Surrogate-model predictions

Formula; Space group; Case; Functional; Remark; Result
c-Si; -; nearest-neighbour configuration of substitutional Cd on the Si site and an extra Li atom between lattice sites; surrogate HSE06; shallow levels aren't counted; 0/-1 level relative to the VBM 0.46 eV
wurtzite AlN; P63mc; nearest-neighbor pair of substitutional O on the N sublattice and Mn replacing an Al atom; estimated HSE06; -; neutral binding energy 4.12 eV
crystalline InGaZnO4, with Ga and Zn ordered in rows; -; W_In substitutional defect paired with the Ge-on-Ga substitution at nearest-neighbour distance; ML-predicted HSE06; shallow levels aren't counted; transition level above valence band (+4/+3) 1.81 eV
β-Ga2O3; -; S_O-Y_Ga complex; ML-estimated HSE06; -; equilibrium binding energy at the conduction band's bottom -0.36 eV
4H-SiC; -; P atom occupying a C site next to interstitial Li; estimated HSE06; -; charge-conserving binding energy for P_C(+1) + Li_i(-1) → P_C–Li_i(0) 0.9 eV
bixbyite Y2O3; -; Al on Y's site next to W on Y's site; ML-HSE06; -; pair binding energy for a Fermi level at mid-gap 0.58 eV
monoclinic HfO2; -; In_Hf-Mn_i complex; surrogate HSE06; -; binding energy (positive if they attract) (between neutral defects) 3.38 eV
rock-salt TiC; -; Au_Ti + V_Ti complex; ML-estimated r2SCAN; -; migration barrier 5.24 eV
ZnSe; F-43m; mobile interstitial Ta carrying total charge 0, zinc-blende; ML-estimated r2SCAN; -; migration barrier 1.22 eV
β-Si3N4; -; O interstitial beside a missing N atom; ML-HSE06; shallow levels aren't counted; (+1/-1) level measured from the valence band maximum 1.88 eV
SiGe; -; +1 state of interstitial Re, ordered zinc-blende; ML-HSE06; -; migration energy 1.38 eV
wurtzite ZnO; P63mc; S on O's site next to interstitial O; surrogate HSE06; shallow levels aren't counted; distance of the +4/+3 level below the conduction band 2.25 eV
SnO; P4/nmm; migration of interstitial N, tetragonal, charge +1; ML-r2SCAN; -; migration barrier 1.27 eV
bulk 2H-WS2; -; Al_W-Ga_W complex; ML-predicted HSE06; shallow levels aren't counted; ε(-3/-4) above the valence band maximum 1.44 eV
diamond-cubic Ge; -; Si on Ge's site next to interstitial Fe; ML-estimated HSE06; -; binding energy in the neutral charge state 0.09 eV
garnet Y3Al5O12; -; diffusing Sn interstitials, q = +4; ML-r2SCAN; -; kinetic barrier to long-range diffusion 1.68 eV
2H-MoS2; P63/mmc; F interstitial paired with C at an interstitial site at nearest-neighbour distance; ML-predicted HSE06; -; energy gain upon C_i(+1) + F_i(-1) → C_i–F_i(0) 1.08 eV
rhombohedral lanthanum aluminium oxide; R-3c, no. 167; P replacing La adjacent to vanadium in an interstitial position; surrogate HSE; -; binding energy (positive if they attract) (between neutral defects) 2.9 eV
wurtzite GaN; P63mc; first-neighbour pair formed by an interstitial Cl atom and Re on the Ga sublattice; surrogate HSE06; -; binding energy of the neutral pair 1.31 eV
anatase TiO2; -; interstitial Co next to interstitial O; ML-predicted HSE06; shallow levels aren't counted; transition level above valence band (+2/0) 2.57 eV
zinc-blende BN; -; La_B-Sn_B pair; ML-HSE06; shallow levels aren't counted; +2/+1 thermodynamic level below the CBM 5.18 eV
theta-Al2O3; C2/m; C on Al's site next to Mg on Al's site; ML-estimated HSE06; -; reaction energy gain for C_Al(-2) + Mg_Al(-1) → C_Al–Mg_Al(-3) -0.53 eV
monoclinic ZrO2; P21/c; Si on Zr's site next to Te on O's site; ML-predicted HSE06; -; association energy for Si_Zr(0) + Te_O(+6) → Si_Zr–Te_O(+6) 2.45 eV
zinc-blende BAs; -; Li-on-B substitution and substitutional Ga on the As site side by side; ML-estimated HSE06; -; binding energy, neutral complex from neutral partners 1.24 eV